Machine-learning estimates, not calculations

bulk 2H-MoS2, F on the S sublattice and a single N interstitial on neighbouring sites
functional: ML-predicted HSE06
binding energy (positive if they attract) (between neutral defects): 1.32 eV

3C-SiC (F-43m), Cl on C's site next to Zn on Si's site
functional: surrogate HSE06
neutral binding energy: 5.7 eV

2H-WS2 (P63/mmc), Lu_W-Ti_W pair
functional: ML-HSE06
neutral-state association energy: 0.2 eV

ZrN (Fm-3m), vacancy-assisted Nb on N sites (with V_N), rock-salt
functional: surrogate r2SCAN
migration enthalpy: 4.27 eV

c-Si, interstitial Co atom directly beside one Bi atom in place of a host Si atom
functional: surrogate HSE06
binding energy (positive if they attract) (Bi_Si(+1) + Co_i(+1) → Bi_Si–Co_i(+2)): -0.42 eV

crystalline InGaZnO4, with Ga and Zn ordered in rows, nitrogen atom occupying an oxygen site paired with phosphorus replacing an indium atom
functional: ML-predicted HSE06
charge-conserving binding energy for N_O(+2) + P_In(+2) → N_O–P_In(+4): 0.16 eV

zinc-blende InP, I on P's site next to interstitial K
functional: ML-predicted HSE06
remark: shallow levels aren't counted
ε(+3/+1) − E_V: 0.9 eV

monoclinic ZrO2, substitutional F on the O site next to one Ba atom in place of a host Zr atom
functional: surrogate HSE06
remark: shallow levels aren't counted
E(+2/+1) − E_VBM: 0.51 eV

cubic BN, 1NN complex of one Re atom in place of a host B atom with S at a site normally held by N
functional: ML-estimated HSE06
remark: shallow levels aren't counted
E(+2/+1) − E_VBM: 2.62 eV

hexagonal La2O3 (P-3m1), Zr_La substitution beside boron substituting for lanthanum
functional: ML-HSE06
complex binding energy with E_F at mid-gap: 0.5 eV

Al2O3, mobile interstitial I in the -1 charge state, corundum
functional: estimated r2SCAN
migration enthalpy: 1.57 eV

wurtzite GaN, single B atom replacing Ga with the Re-on-Ga substitution as its nearest neighbour
functional: ML-estimated HSE06
binding energy associated with B_Ga(0) + Re_Ga(0) → B_Ga–Re_Ga(0): 0.26 eV

hafnon, HfSiO4, substitutional Ag on the Hf site directly beside Al at a site normally held by Hf
functional: ML-HSE06
binding energy for E_F pinned at mid-gap: -0.63 eV

α-quartz SiO2, complex of Se in place of one O atom and interstitial O
functional: surrogate HSE06
binding energy for E_F pinned at mid-gap: 2.48 eV

bixbyite In2O3, Mg atom occupying an In site paired with interstitial N
functional: estimated HSE06
pair binding energy (Mg_In(0) + N_i(+2) → Mg_In–N_i(+2)): 1.74 eV

zinc-blende ZnSe (F-43m), Li on Zn's site next to W on Zn's site
functional: estimated HSE06
binding energy (positive if they attract) (Li_Zn(-1) + W_Zn(0) → Li_Zn–W_Zn(-1)): 0.07 eV